Estimated by a model fitted to DFT

crystal	symmetry	system	method	remark	result
wurtzite GaN	-	Fe on Ga's site next to Mn on Ga's site	ML-HSE06	-	binding energy (positive if they attract) (Fe_Ga(0) + Mn_Ga(-1) → Fe_Ga–Mn_Ga(-1)) 0.22 eV
HfZrO4	Pc	P on Zr's site next to a vacancy of Zr, an ordered alloy	ML-HSE06	-	reaction energy gain for P_Zr(+1) + v_Zr(0) → P_Zr–v_Zr(+1) 0.9 eV
3C-SiC	F-43m	Sb substituting for Si paired with Sc replacing a C atom	ML-HSE06	-	binding energy (positive if they attract) (Sb_Si(+1) + Sc_C(-1) → Sb_Si–Sc_C(0)) 0.86 eV
monoclinic HfO2	P21/c	Sn_Hf-Te_O pair	ML-HSE06	-	binding energy of the neutral pair 0.78 eV
m-ZrO2	-	nearest-neighbour pair of the C-on-O substitution and the V_Zr defect	surrogate HSE06	-	Fermi-level-dependent binding energy at the host's own trapped hole's level 2.64 eV
Si3N4	P63/m	+3 state of Br on interstitial sites, β-phase	surrogate r2SCAN	-	migration barrier 0.49 eV
InGaZnO4	P2/m	substitutional aluminum on the zinc sublattice next to boron on the indium site, an ordered alloy	ML-HSE06	shallow levels aren't counted	energy of the +2/+1 transition above the valence band top 0.06 eV
monoclinic Ga2O3	-	nearest-neighbor pair of a H interstitial and interstitial Be	ML-predicted HSE06	-	energy gain upon Be_i(0) + H_i(+1) → Be_i–H_i(+1) 0.45 eV
alpha-quartz SiO2	P3221	C on the O sublattice immediately neighbouring Sb substituting for Si	ML-HSE06	shallow levels aren't counted	transition level for +3/+2 relative to the VBM 1.04 eV
α-Al2O3	-	single C atom replacing Al immediately neighbouring a single Li atom replacing Al	surrogate HSE06	shallow levels aren't counted	+1/0 transition level relative to the CBM (downward) 6.9 eV
bixbyite In2O3	-	vacancy left by a missing O atom adjacent to the Sb_In substitutional defect	ML-HSE06	-	fixed-charge binding energy (q = +4) -1.56 eV
Si	Fd-3m	Au_Si–V_Si pair with charge +1, diamond-cubic	estimated r2SCAN	-	kinetic barrier to long-range diffusion 1.17 eV
wurtzite ZnO	-	interstitial Na immediately neighbouring substitutional Ga on the Zn site	ML-predicted HSE06	-	fixed-charge binding energy for Ga_Zn(+1) + Na_i(+1) → Ga_Zn–Na_i(+2) -0.53 eV
zinc-blende ZnSe	-	Be at a site normally held by Zn adjacent to the Fe_Zn substitutional defect	ML-estimated HSE06	-	binding energy (positive if they attract) (Be_Zn(0) + Fe_Zn(0) → Be_Zn–Fe_Zn(0)) 0.1 eV
fluorite CaF2	-	Zr on the Ca site beside a Ca_F substitution	ML-predicted HSE06	-	binding energy at E_F = mid-gap 0.2 eV
zinc-blende InP	-	nearest-neighbour pair of one Al atom in place of a host In atom and a single O interstitial	surrogate HSE06	-	neutral complex dissociation energy 0.4 eV